Within ML-r²SCAN+rVV10 and r²SCAN, Ga4GeSiTe2 in I-42m is found to have a Fröhlich polaron constant α of conduction electrons of 0.106.
Within ML-r2SCAN meta-GGA, tetragonal AgLa2Pt4Si3 in No. 115 is found to have a density of states at the Fermi energy of 0.463 per eV per atom.
Na3MnCr2O6 in C2/m was studied in ML-r²SCAN+U, where its conduction-band density-of-states effective mass equals 6.8 m_0.
rhombohedral Ca4N8Nb3Sc in No. 166 was studied in ML-r2SCAN meta-GGA, where its L* (CIELAB colour) equals 57.5.
Hg2Cd in R3m was studied in ML-r2SCAN meta-GGA, where its volume-normalized absorption cross section of a small nanosphere in water (700–1350 nm) equals 3.72 μm²/μm³.
orthorhombic PdRuTi4 in No. 65 was studied in ML-r2SCAN meta-GGA, where its smallest principal plasma frequency equals 3.11 eV.
Within ML-r²SCAN+rVV10, CoTe4Ir2Se8 in P-3 is found to have an absorptive part of the interband relative permittivity at 0.5 eV of 13.5.
tetragonal GeK2S4Zn in No. 121 was studied in ML-DD-r²SCANH with spin-orbit coupling, where its difference between the lowest direct and fundamental band gaps (E_dir − E_g) in DD-r2SCANH equals 0.132 eV.
Within ML-r²SCAN with HSE06 band edges, an aluminum substitutional on magnesium in tetragonal FMgSbSr in No. 129 (Δμ at the growth limit of lowest defect ΔH_f) (remark: further charges may be stable) is found to have a defect formation energy at the valence band maximum (q = 0) of 0.77 eV.
Within ML-r2SCAN meta-GGA, triclinic CF5NOS in No. 2 is found to have a T_D derived from the average phonon frequency of 941 K.
Within ML-r2SCAN meta-GGA, tetragonal GeVY in No. 129 is found to have a cohesive energy of the solid of 4.92 eV per atom.
Within ML-r²SCAN+rVV10, hexagonal AgCr2CuMn2Sc6Y6 in No. 189 is found to have a Drude plasma energy (maximum over directions) of 2.17 eV.